ML-r2SCAN+rVV10 shifted to the HSE06 gap predicts that Ba4Te2SeO (No. 29) has a predicted onset above band gap of 0.18 eV.
ML-r2SCAN+U shifted to the HSE06 gap gives the lithium beryllium molybdenum oxide Li2BeMo2O8 (No. 2) a predicted onset above band gap of 0.09 eV.
ML-r2SCAN+rVV10 shifted to the HSE06 gap gives the magnesium cadmium telluride Mg2CdTe3 (No. 44) a predicted onset above band gap of 0.04 eV.
ML-r2SCAN+rVV10 shifted to the HSE06 gap predicts that the rubidium magnesium chloride Rb2Mg3Cl8 (No. 12) has a predicted onset above band gap of 0.14 eV.
ML-r2SCAN+U shifted to the HSE06 gap predicts that Y2V2SO8 (No. 61) has a predicted onset above band gap of 0.07 eV.
ML-r2SCAN+U shifted to the HSE06 gap predicts that the lanthanum gallium bromide LaGaBr6 (No. 166) has a predicted onset above band gap of 0.35 eV.
ML-r2SCAN+rVV10 shifted to the HSE06 gap predicts that Sr2HgAs2 (P21/c) has a predicted onset above band gap of 0.14 eV.
ML-r2SCAN+rVV10 shifted to the HSE06 gap predicts that B3TeSe2F3 (No. 39) has a predicted onset above band gap of 0.56 eV.
ML-r2SCAN shifted to the HSE06 gap gives LiLaNH (No. 129) a predicted onset above band gap of 0.53 eV.
ML-r2SCAN+rVV10 shifted to the HSE06 gap predicts that Ag4Ge2TeSeCl4 (No. 2) has a predicted onset above band gap of 0.21 eV.
ML-r2SCAN shifted to the HSE06 gap gives the mercury beryllium selenide HgBeSe2 (No. 8) a predicted onset above band gap of 0.09 eV.
ML-r2SCAN shifted to the HSE06 gap predicts that NaEu(SO4)2 (No. 11) has a predicted onset above band gap of 0.02 eV.